Output of a DFT surrogate for possibly hypothetical materials (not simulated directly)

CaLaMgAlCu15 (space group R-3m) was studied in ML-DFT (r2SCAN), where its room-temperature resistivity equals 20.6 micro-ohm cm. Within ML-DFT (r2SCAN), the (112) surface of Ca2PdPt3Ga4 (space group P-4m2) is found to have an E_vac − EF of 3.95 eV. Within ML-RPBE, Te4 W3(001) surface (space group #129) is found to have an adsorption energy of atomic hydrogen at the GGA-RPBE level of 0.52 eV. In1 Na1 Po1 S6 Sn1 (space group #5) was studied in ML-r²SCAN+rVV10, where its B0 equals 35.8 GPa. amorphous Ga32Si30Sb26Zn12 oxide was studied in ML-r²SCAN+rVV10 (remark: a learned potential made the glass), where its material density equals 4.41 g/cc. Within ML-DFT (r2SCAN), Nb3 Ru8 Si1 (space group #156) is found to have an ωp of 2.74 eV. TiSi2 on α-Ga2O3 (0001) was studied in ML-DFT (r2SCAN), where its interfacial energy equals -2.46 J/m². Lu4 O12 Ra3 Rh1 Y1 (space group #2) was studied in ML-DFT (r2SCAN), where its ε(0) equals 19.7. Within an ML model of the study of a defect (r²SCAN, against HSE06's band edges), interstitial Mg in InAlN2 (space group Pna21) (remark: further charges may be stable) is found to have an E_form (mid-gap Fermi level, growth conditions favoring the defect) of 2.32 eV. Within ML-DFT (r2SCAN), Ag2 Al2 F18 Na6 Ti1 (space group #146) is found to have a me* of 35 mₑ. Within ML-r²SCAN with HSE06 band edges, a Mg antisite on the Ga site in Ga2 Mg3 O12 Sn3 (space group #230) (remark: further charges may be stable) is found to have a (0/-1) defect level above the top of the valence band of 1.19 eV. Within ML-r²SCAN+rVV10, 1L arsenene supported on TaC (100) is found to have a work of adhesion W_adh for rigid separation of 0.93 J/m². Within ML-HSE06+SOC, the AlP/In0.1875Al0.375Ga0.4375As heterojunction, pseudomorphic on GaAs(001) (remark: this method failed a lab check) is found to have a band offset CBM(In0.1875Al0.375Ga0.4375As) − CBM(AlP) of 0.52 eV. C4 Co1 Cs1 O4(210) surface (space group #82) was studied in ML-DFT (r2SCAN), where its surface energy per unit area equals 0.13 J/m². Within ML-DFT (LDA), Li1 Zr1(001) surface (space group #129) is found to have an E_vac − EF of 3.13 eV. Within an ML model of the study of a defect (r²SCAN, against HSE06's band edges), H in an interstitial position in Ge1 O1 (space group #19) (remark: further charges may be stable) is found to have an E_form (mid-gap Fermi level, growth conditions favoring the defect) of 1.51 eV. Within ML-r²SCAN, quasi-harmonic to first order, Mn1 Sb3 Ti2 (space group #194) is found to have a r²SCAN orientation-averaged coefficient of linear thermal expansion at 300 K of 12.7 10⁻⁶/K. the GaAs0.5625Sb0.4375/In0.375Ga0.625As heterojunction, pseudomorphic on InP(001) was studied in ML-HSE06+SOC (remark: this method failed a lab check), where its band offset CBM(In0.375Ga0.625As) − CBM(GaAs0.5625Sb0.4375) equals -0.40 eV. a film of crystalline W3Nb on a-HfO2 was studied in ML-DFT (r2SCAN) (remark: a learned potential made the glass; this method failed a lab check), where its effective work function of the metal on the dielectric equals 3.87 eV. Xe (100) on a HfSe2 (0001) substrate was studied in ML-r²SCAN+rVV10 with HSE06 band edges, where its band offset VBM(Xe) − VBM(HfSe2) equals -2.20 eV. Within ML-hybrid DFT (HSE06), Nd on the Cd site in Ca1 Cd2 Te3 (space group #9) (remark: further charges may be stable; 4f levels left out) is found to have a (+1/0) defect level above the top of the valence band of 2.18 eV. Within ML-DFT (r2SCAN), Cr16 Mo8 Sc3 (space group #124) is found to have an ωp of 2.12 eV. W5Si3 on GaN (000-1) was studied in ML-DFT (r2SCAN), where its interfacial energy equals 1.86 J/m². Ca5 Ge6 Hf3 O28 Si1 Te1 (space group #6) was studied in ML-DFT (r2SCAN), where its me* equals 0.58 mₑ.